At the ML-r2SCAN+rVV10 level, a Cr(110)/Hf-terminated SrHfO3(101) stack (remark: this method failed a lab check) shows a work of separation W_sep of 1.87 J/m².
According to ML-r2SCAN+rVV10, an Ag(111)/MoSi2(110) stack (remark: this method failed a lab check) has a work of separation W_sep of 2.15 J/m².